Machine-learning estimates, not calculations

Q: What does ML-estimated r2SCAN+rVV10 give for monoclinic NbTe2(20-1) on top of cubic ZrMo2(111)?
A: The work of separation W_sep is 2.21 J m⁻².